Machine-learning estimates, not calculations

formula; functional; remark; interfacial work of separation [J/m2]
Co(0001)/Hf-terminated HfB₂(0001) stack; surrogate r²SCAN+rVV10; this method has passed no lab check, and failed one on pairs that react; 5.18